Machine-learning estimates, not calculations

{"compound": "zinc-blende SiGe", "space_group": "F-43m", "system": "B on Si's site next to interstitial C, an ordered alloy", "method": "ML-HSE06", "remark": "shallow levels aren't counted", "E(0/1−) - E_VBM [eV]": 0.67}
{"compound": "alpha-Al₂O₃", "system": "Hf-for-Al substitution next to a Be-for-Al substitution", "method": "surrogate HSE06", "remark": "shallow levels aren't counted", "E_CBM - E(1+/0) [eV]": 7.37}
{"compound": "monoclinic ZrO2", "space_group": "P21/c", "system": "vacancy of Zr next to a vacancy of Zr", "method": "ML-HSE06", "remark": "shallow levels aren't counted", "E(0/1−) - E_VBM [eV]": 1.71}
{"compound": "4H-SiC", "space_group": "P6₃mc, no. 186", "system": "Sc-for-Si substitution next to a Ca-for-C substitution", "method": "estimated HSE06", "remark": "shallow levels aren't counted", "E_CBM - E(3+/2+) [eV]": 2.94}